Q: What does ML-r²SCAN give for monoclinic GaNiFe4 (space group #12)?
A: The average sound velocity is 3.19 km/s.

Task: estimate the ML-r²SCAN+rVV10 shifted to the HSE06 gap result for Ce(HSbO3)2 (space group P-3m1).
Answer: E_onset (direct absorption, α = 10/μm) 3.48 eV

Task: estimate the ML-r²SCAN result for tetragonal Ga2Mg4Au (space group #141).
Answer: wavelength at the reflectance minimum 576 nm

Task: estimate the ML-r²SCAN+rVV10 result for the hexagonal Pd2Si(10-10)/cubic PtSn2(110) interface.
Answer: work function difference (film minus the substrate) 0.24 eV

Q: What does ML-HSE give for a native phosphorus interstitial in hexagonal Mg3LaP3 (space group #194) (remark: further charges may be stable)?
A: The (+/0) defect level below the bottom of the conduction band is 0.75 eV.

Task: estimate the ML-r²SCAN+rVV10 result for monoclinic Ir2CoO5 (space group #12).
Answer: energy gain of the FM state over the most stable alternative spin configuration -15 meV per magnetic atom

Q: What does ML-r²SCAN give for PrLa2O4H (space group P-1)?
A: The max. polar LO freq. is 1479 1/cm.

Q: What does ML-r²SCAN+rVV10 give for rhombohedral manganese monochloride (space group #166)?
A: The speed of sound (transverse waves) is 1.85 km/s.

Task: estimate the ML-r²SCAN+rVV10 result for orthorhombic PaOF3 (space group #35).
Answer: mean atomic volume 15.3 A^3/atom

Q: What does ML-HSE06+SOC give for InGaP (In fraction 0.375)/Ge grown on Si(001)?
A: The estimated energy gap of the second layer is 0.524 eV.

Task: estimate the ML-r²SCAN+rVV10 result for the rhombohedral antimony triiodide (10-14) surface (space group #148).
Answer: mean of the two principal surface stresses (tension positive) 0.00 N/m

Q: What does ML-r²SCAN give for hexagonal BaLi2 (space group #194)?
A: The maximum plasma energy ħω_p is 2.60 eV.